ML-r2SCAN predicts that tetragonal Zn₂TiGeN₄ [I4̄, no. 82] has a maximum thickness-shear electromechanical coupling coefficient k² of 1 %.